formula; symmetry; functional; estimated bandgap [eV]
SrYBe2Al4BO12; R3m, no. 160; ML-HSE06; 6.44